These calculated values have been blurred a little, so none is exact.

We report the approximate r²SCAN+rVV10 work of separation W_sep for tetragonal Si3Ge(112) [diamond structure (110)] on a cubic NbRuSb(110) substrate as about 2.5 J/m2.
Property: metastable (2-/-) defect level above the top of the valence band; system: C_Si in α-quartz SiO2 (P3_221, #154) (remark: some electrons of C_Si(-2) may be the host's own; the host may rearrange around C_Si(-2)); approximate r²SCAN value: about 6.19 eV.
Evaluating the segregation energy from bulk Si0.75Ge0.25 for the Si0.75Ge0.25/Si(001) interface containing Na interstitials (impurity sheet density 1.69×10¹⁴ cm⁻²) (remark: the alloy is an ordered stand-in) with approximate r²SCAN gives 0.10 eV.
Turning to Pm-3m TlBr(100) on P4/nmm NdSF(001) (remark: 4f levels left out), the approximate r²SCAN+rVV10 with HSE06 band edges band offset VBM(TlBr) − VBM(NdSF) amounts to 1.2 eV.
